Machine-learning estimates, not calculations

crystal, functional, remark, work of separation W_sep [J/m²]
PtSe2(0001)/HoRh(100) junction, surrogate r²SCAN+rVV10, -, 2.44
Ga(111)/K3Sb(10-10) junction, surrogate r²SCAN+rVV10, this method failed a lab check: work of separation, 0.83
RuAl(100)/Ru(10-10) junction, surrogate r²SCAN+rVV10, -, 5.49
TaN(10-11) (P-62m)/Ta3B2(110) junction, surrogate r²SCAN+rVV10, -, 4.57
Os(10-11)/rhombohedral Al2O3(0001) junction, surrogate r²SCAN+rVV10, this method failed a lab check: work of separation, 1.58
ZrN(100)/NbGa3(101) junction, surrogate r²SCAN+rVV10, -, 2.04
P63/mmc Sr(10-10) on Fm-3m LaS(100), surrogate r²SCAN+rVV10, -, 0.7
Cs2PbCl6(111)/SnS2(0001) junction, surrogate r²SCAN+rVV10, -, 0.21
HfW2(111)/LaCuOS(001) junction, surrogate r²SCAN+rVV10, this method failed a lab check: work of separation, 3.74
ScTe(10-10)/Hf2Si(101) junction, surrogate r²SCAN+rVV10, -, 1.26
R-3m B13C2(01-12) on Pm-3m SrTl(111), surrogate r²SCAN+rVV10, -, 2.36
Sn(100)/V3Si(100) junction, surrogate r²SCAN+rVV10, -, 2.63